ML estimates (not first-principles results)

ML-r2SCAN gives La2SF4 in P42/mnm (300 K) a lattice contribution to thermal conductivity in the isotopically pure limit of 3.16 W/(m·K).

ML-r2SCAN predicts that CoHgSeS in R3m has an isotope-pure κ_ph at T = 300 K, averaged over directions (BTE, r2SCAN) of 2.08 W/(m·K).

ML-r2SCAN gives CuLa5S8 in F222 an isotope-pure κ_ph at T = 300 K, averaged over directions (BTE, r2SCAN) of 1.41 W/(m·K).

ML-r2SCAN predicts that Y2SiO5 in P21/c has an isotope-pure κ_ph at T = 300 K, averaged over directions (BTE, r2SCAN) of 3.00 W/(m·K).

ML-r²SCAN+rVV10 predicts that CaSr2P2 in Cmc21 (300 K) has a lattice contribution to thermal conductivity in the isotopically pure limit of 2.08 W/(m·K).

ML-r²SCAN+rVV10 gives AlS2H2Cl in Pnma (300 K) a lattice contribution to thermal conductivity in the isotopically pure limit of 3.5 W/(m·K).

ML-r2SCAN gives Ti2Li2Ge2O9 in P-3c1 (300 K) a lattice contribution to thermal conductivity in the isotopically pure limit of 4.5 W/(m·K).

ML-r²SCAN+rVV10 gives ZrZnBa2S5 in Cmc21 (300 K) a lattice contribution to thermal conductivity in the isotopically pure limit of 1.85 W/(m·K).

ML-r²SCAN+rVV10 gives AgCaSF in Pcca (300 K) a lattice contribution to thermal conductivity in the isotopically pure limit of 1.27 W/(m·K).

ML-r2SCAN gives Ta2Cd3O8 in Cmmm (300 K) a lattice contribution to thermal conductivity in the isotopically pure limit of 4.3 W/(m·K).

ML-r2SCAN predicts that PtSiO4 in P-3 (300 K) has a lattice contribution to thermal conductivity in the isotopically pure limit of 51 W/(m·K).

ML-r2SCAN gives HfFeCuS4 in Pnma (300 K) a lattice contribution to thermal conductivity in the isotopically pure limit of 2.79 W/(m·K).